BaCoAl4 in Pmma was studied in ML-r²SCAN, where its interband ε2 (5 eV) equals 7.15.

A vacant Sn site in Li$_{2}$MgS$_{4}$Sn in I$\bar{4}$, no. 82 (at the allowed chemical potentials that minimize its formation energy) was studied in ML-r2SCAN with HSE06 band edges (remark: further charges may be stable), where its formation energy with Fermi level at valence band top (charge 0) equals 3.21 eV.

Ga$_{3}$Gd in Pm$\bar{3}$m, no. 221 was studied in ML-r²SCAN, where its permittivity at 633 nm (ε1) equals -11.3.

Within ML-r²SCAN, AuIn$_{4}$Pd$_{2}$Rh in R$\bar{3}$m, no. 166 is found to have an interband ε2 (1.25 eV) of 10.2.

Within ML-HSE, AlWTcO6 in Pc is found to have a birefringence of 0.201.

Ba$_{3}$BeCa$_{2}$Te$_{6}$ in C2/m, no. 12 was studied in ML-r2SCAN+rVV10 and r2SCAN, where its hole polaron binding equals 36 meV.

BaK$_{2}$O$_{2}$ in P$\bar{3}$m1, no. 164 was studied in ML-r2SCAN+rVV10 shifted to the HSE06 gap, where its estimated onset above band gap equals 0.331 eV.

Within ML-r2SCAN+rVV10, HgPd2Po4 in I-4 is found to have a cohesive energy with spin-orbit coupling of 2.45 eV/atom.

Na$_{6}$O$_{6}$W in R$\bar{3}$, no. 148 was studied in ML-r2SCAN+SOC, where its r2SCAN gap with the coupling equals 3.49 eV.

Within ML-r2SCAN+rVV10, amorphous Al46Si46Zn8 oxide (remark: a learned potential made the glass) is found to have a mean coordination of the cations of 4.18.

Within ML-r²SCAN, Hf2Ti3In3 in Immm is found to have a Debye temperature of 301 K.

Mn6Nb3Ga5Ag10 in Pmma was studied in ML-r²SCAN, where its resistivity times mean free path along worst axis equals 47.0 ×10⁻¹⁶ Ω m².